Machine-learning estimates, not calculations

Calculations on interstitial Ba atoms, q = +2 in CaF2 (Fm-3m) (fluorite-type) with ML-predicted r2SCAN yield a rate-limiting migration barrier of 2.45 eV.